These calculated values have been blurred a little, so none is exact

Compound	Space group	Case	Theory	Charge-state transition level (3+/1+) referenced to the VBM [eV]
monoclinic ordered Hf0.5Zr0.5O2	Pc	C_O-H_i complex, atomically ordered alloy	approximate HSE06	2.77